Values estimated by a neural network for possibly hypothetical materials (not simulated directly):

V₃Ga₂PPd₃ [P6̄2m] by ML-DFT (r2SCAN) => resistivity times mean free path along worst axis 40 ×10⁻¹⁶ Ω m²
Hg₄Au₆Al₂₃ [C2/m] by ML-DFT (r2SCAN) => resistivity times mean free path along worst axis 36 ×10⁻¹⁶ Ω m²
Ni5IrRh16W2 [C2/m] by ML-DFT (r2SCAN) => resistivity times mean free path along worst axis 13 ×10⁻¹⁶ Ω m²
Nb₂Mo₃ [P4/mmm] by ML-DFT (r2SCAN) => resistivity times mean free path along worst axis 9 ×10⁻¹⁶ Ω m²
Hf₂NbGa₂ [P4/mbm] by ML-DFT (r2SCAN) => resistivity times mean free path along worst axis 20 ×10⁻¹⁶ Ω m²
In₁₂GeAs₃ [P4/mmm] by ML-DFT (r2SCAN) => resistivity times mean free path along worst axis 14 ×10⁻¹⁶ Ω m²
Ca₃TbGd₂Rh₃N₃ [P4/nmm] by ML-DFT (r2SCAN) => resistivity times mean free path along worst axis 158 ×10⁻¹⁶ Ω m²
HfPt2Zn4 [I4/mmm] by ML-DFT (r2SCAN) => resistivity times mean free path along worst axis 26 ×10⁻¹⁶ Ω m²
Mn₆Al₅Ga [P1̄] by ML-DFT (r2SCAN) => resistivity times mean free path along worst axis 27 ×10⁻¹⁶ Ω m²
BaGaIn₄ [P6/mmm] by ML-DFT (r2SCAN) => resistivity times mean free path along worst axis 36 ×10⁻¹⁶ Ω m²
Ti₂₄W₃₂C₃₉ [R3m] by ML-DFT (r2SCAN) => resistivity times mean free path along worst axis 27 ×10⁻¹⁶ Ω m²
HfZr8TiO2 [C2/m] by ML-DFT (r2SCAN) => resistivity times mean free path along worst axis 34 ×10⁻¹⁶ Ω m²